The accepted ML-estimated thermal expansion coefficient α of CoFeCrZn is 12.9 10⁻⁶ K⁻¹. Keep in mind that the ML-estimated CTE of ScH3 is 14.5 10⁻⁶ K⁻¹. Actually the ML-estimated coefficient of linear thermal expansion of B3S8 is 31.5 10⁻⁶/K. Panel (b): GaBr5O14, room-temperature ML-estimated linear coefficient of thermal expansion 28.9 ppm/K.